{"compound": "(11-20)-oriented La3CuSi2 surface", "space_group": "P3m1, trigonal", "method": "ML-r2SCAN", "adsorption energy of S by r2SCAN [eV]": -3.49}
{"compound": "(210)-oriented Y3Ge4BiOs4 surface", "space_group": "Pmn2_1, orthorhombic", "method": "an ML model of the study of adsorption in HSE06+D4 (starting from r2SCAN's structures)", "adsorption energy of S by HSE06+D4 [eV]": -2.49}
{"compound": "TmNb6Se8", "space_group": "R-3", "system": "(11-20) surface", "method": "ML-RPBE", "adsorption energy of OH by RPBE [eV]": -1.28}
{"compound": "(20-1)-oriented Zr2Sb2N surface", "space_group": "C2/m, monoclinic", "method": "ML-BEEF-vdW, on RPBE's structures", "adsorption energy of O by BEEF-vdW [eV]": -0.48}
{"compound": "(0001)-oriented TiZr4C5 surface", "space_group": "R-3m, rhombohedral", "method": "an ML model of the study of adsorption in HSE06+D4 (starting from r2SCAN's structures)", "adsorption energy of H by HSE06+D4 [eV]": -1.21}
{"compound": "(100)-oriented Li10ZnP4 surface", "space_group": "P-43m, cubic", "method": "ML-RPBE", "adsorption energy of CO by RPBE [eV]": -0.30}
{"compound": "(001)-oriented Mg2HfS4 surface", "space_group": "P4_122, tetragonal", "method": "an ML model of the study of adsorption in HSE06 (starting from r2SCAN+rVV10's structures)", "adsorption energy of O by HSE06 [eV]": 1.49}
{"compound": "C4H3N3O4", "space_group": "P21/c", "system": "(20-1) surface", "method": "ML-RPBE", "adsorption energy of O by RPBE [eV]": 2.64}
{"compound": "Ti6MoN3", "space_group": "P21/m", "system": "(100) surface", "method": "ML-r2SCAN", "adsorption energy of OH by r2SCAN [eV]": -2.74}
{"compound": "(111)-oriented Ti3Ge13 surface", "space_group": "Amm2, orthorhombic", "method": "ML-r2SCAN", "adsorption energy of F by r2SCAN [eV]": -1.34}
{"compound": "Fe2Ni2Ir", "space_group": "P2/m", "system": "(001) surface", "method": "ML-r2SCAN", "adsorption energy of O by r2SCAN [eV]": -0.15}
{"compound": "(100)-oriented Nb3Mo2Ir surface", "space_group": "Cmmm, orthorhombic", "method": "an ML model of the study of adsorption in HSE06 (starting from r2SCAN's structures)", "adsorption energy of OH by HSE06 [eV]": -1.77}
{"compound": "(100)-oriented Ti4Ge2N surface", "space_group": "Pmma, orthorhombic", "method": "an ML model of the study of adsorption in HSE06+D4 (starting from r2SCAN's structures)", "adsorption energy of CO by HSE06+D4 [eV]": -2.80}
{"compound": "(20-1)-oriented ScNb5N5 surface", "space_group": "C2/m, monoclinic", "method": "ML-RPBE", "adsorption energy of OH by RPBE [eV]": -1.14}
{"compound": "Nb2SnC (niobium tin carbide)", "space_group": "P-6m2, hexagonal", "system": "(30-31) facet", "method": "ML-r2SCAN", "adsorption energy of OH by r2SCAN [eV]": -1.77}
{"compound": "(331)-oriented Cu2PdGa surface", "space_group": "F-43m, cubic", "method": "ML-r2SCAN", "adsorption energy of N by r2SCAN [eV]": 1.00}
{"compound": "(100)-oriented Y2Sc2SnIrO surface", "space_group": "C2/m, monoclinic", "method": "ML-RPBE", "adsorption energy of NH2 by RPBE [eV]": -1.30}
{"compound": "(010)-oriented ThCoNi surface", "space_group": "Imma, orthorhombic", "method": "ML-RPBE", "adsorption energy of N2 by RPBE [eV]": -1.50}
{"compound": "CsMo(SO4)2", "space_group": "P-3", "system": "(10-10) surface", "method": "an ML model of the study of adsorption in HSE06+D4 (starting from r2SCAN's structures)", "adsorption energy of H2O by HSE06+D4 [eV]": -1.18}
{"compound": "NiCrTe3", "space_group": "R-3", "system": "(10-14) surface", "method": "ML-r2SCAN", "adsorption energy of N by r2SCAN [eV]": 1.47}
{"compound": "(221)-oriented Pt5Zn3 surface", "space_group": "Cmmm, orthorhombic", "method": "ML-RPBE", "adsorption energy of O by RPBE [eV]": 1.09}
{"compound": "GdDyAgPd", "space_group": "I-4", "system": "(101) surface", "method": "an ML model of the study of adsorption in HSE06 (starting from r2SCAN+rVV10's structures)", "adsorption energy of S by HSE06 [eV]": -3.23}
{"compound": "(114)-oriented ZrCuGeAs surface", "space_group": "P4/nmm, tetragonal", "method": "an ML model of the study of adsorption in HSE06 (starting from r2SCAN's structures)", "adsorption energy of H by HSE06 [eV]": -0.64}
{"compound": "(010)-oriented CaHf2N3 surface", "space_group": "Pnma, orthorhombic", "method": "ML-RPBE", "adsorption energy of H by RPBE [eV]": -0.22}